Estimated by a model fitted to DFT

## Pm-3n V3Si(100) on Fm-3m Ni(111)
surrogate r2SCAN+rVV10 results
interfacial work of separation: 4.78 J/m^2

## tetragonal Ca$_4$Sb$_2$O(001)/cubic lithium chloride (100) interface
surrogate r2SCAN+rVV10 results
interfacial work of separation: 0.31 J/m^2

## cubic germanium telluride (110)/cubic cadmium selenide (110) interface
surrogate r2SCAN+rVV10 results
interfacial work of separation: 0.65 J/m^2

## orthorhombic ZrPtGe(001)/cubic rubidium hexachloroplatinate (111) interface
surrogate r2SCAN+rVV10 results
remark: this method failed a lab check: work of separation
interfacial work of separation: 0.93 J/m^2

## tetragonal tungsten disilicide (101)/fcc cobalt(100) interface
surrogate r2SCAN+rVV10 results
interfacial work of separation: 4.06 J/m^2

## rock-salt terbium arsenide (100)/fcc cobalt(110) interface
surrogate r2SCAN+rVV10 results
interfacial work of separation: 2.54 J/m^2

## rhodium(111) bonded to Ti-terminated titanium aluminum carbide 312 (0001)
surrogate r2SCAN+rVV10 results
remark: this method has passed no lab check, and failed one on pairs that react
interfacial work of separation: 5.96 J/m^2

## P21/m TaSe3(10-1) on R-3m Ba3Nb2O8(0001)
surrogate r2SCAN+rVV10 results
remark: this method failed a lab check: work of separation
interfacial work of separation: 0.29 J/m^2

## WC-type molybdenum phosphide (0001)/trigonal dititanium oxide (0001) interface
surrogate r2SCAN+rVV10 results
interfacial work of separation: 5.38 J/m^2

## monoclinic Pt$_3$Si(11$\bar{1}$)/rhombohedral alumina(0001) interface
surrogate r2SCAN+rVV10 results
remark: this method failed a lab check: work of separation
interfacial work of separation: 1.52 J/m^2

## monoclinic neodymium diselenide (100)/tetragonal barium titanate (110) interface
surrogate r2SCAN+rVV10 results
interfacial work of separation: 1.08 J/m^2

## tetragonal Hf$_3$Ge$_2$(110)/monoclinic indium tantalate (110) interface
surrogate r2SCAN+rVV10 results
remark: this method failed a lab check: work of separation
interfacial work of separation: 3.14 J/m^2

## hexagonal scandium diboride (10$\bar{1}$1)/tetragonal CoGa$_3$(111) interface
surrogate r2SCAN+rVV10 results
interfacial work of separation: 2.47 J/m^2

## barium(110) bonded to Hf-terminated strontium hafnate (010)
surrogate r2SCAN+rVV10 results
remark: this method failed a lab check: a work of adhesion's change between two substrates
interfacial work of separation: 1.34 J/m^2

## P-3m1 Mg3Sb2(01-11) on P212121 BaGeO3(001)
surrogate r2SCAN+rVV10 results
interfacial work of separation: 0.42 J/m^2

## fcc thorium(111)/loellingite iron diarsenide (001) interface
surrogate r2SCAN+rVV10 results
remark: this method failed a lab check: work of separation
interfacial work of separation: 3.33 J/m^2

## P6/mmm LaCu2(0001) on Pmn21 TaIrTe4(001)
surrogate r2SCAN+rVV10 results
interfacial work of separation: 1.34 J/m^2

## tetragonal ditantalum boride (211)/body-centered tetragonal indium(001) interface
surrogate r2SCAN+rVV10 results
interfacial work of separation: 2.47 J/m^2

## C40 niobium digermanide (0001)/cubic Ba$_3$SnO(111) interface
surrogate r2SCAN+rVV10 results
interfacial work of separation: 1.74 J/m^2

## cubic YIr$_2$(111)/titanium disilicide (001) (Fddd) interface
surrogate r2SCAN+rVV10 results
interfacial work of separation: 3.73 J/m^2

## cubic AuZn(111)/C15 YRh$_2$(111) interface
surrogate r2SCAN+rVV10 results
interfacial work of separation: 3.2 J/m^2

## tetragonal molybdenum dioxide (100)/rhombohedral bismuth(01$\bar{1}$2) interface
surrogate r2SCAN+rVV10 results
interfacial work of separation: 0.46 J/m^2

## monoclinic molybdenum dioxide (010)/tetragonal TiGa$_3$(101) interface
surrogate r2SCAN+rVV10 results
interfacial work of separation: 2.01 J/m^2

## cubic zinc gallate (100)/half-Heusler VFeSb(100) interface
surrogate r2SCAN+rVV10 results
interfacial work of separation: 2.53 J/m^2